{"compound": "SnNbCu2", "space_group": "P6_3/mmc", "method": "ML-r²SCAN", "states at Fermi level with spin-orbit coupling [per eV per atom]": 0.396}
{"compound": "In2GaSc3", "space_group": "P-62m", "method": "ML-r²SCAN", "states at Fermi level with spin-orbit coupling [per eV per atom]": 0.636}
{"compound": "OTa2Ir4Zn", "space_group": "R-3m", "method": "ML-r²SCAN", "states at Fermi level with spin-orbit coupling [per eV per atom]": 0.435}
{"compound": "MgMnPd6", "space_group": "I4mm", "method": "ML-r²SCAN", "states at Fermi level with spin-orbit coupling [per eV per atom]": 0.80}